# Output of a DFT surrogate for possibly hypothetical materials (not calculations)

crystal  functional  valence band offset (SrMg2N2 relative to Ca2Al2O5) [eV]
P-3m1 SrMg2N2(0001) on Ima2 Ca2Al2O5(010)  ML-r2SCAN+rVV10 with HSE06 band edges  2.34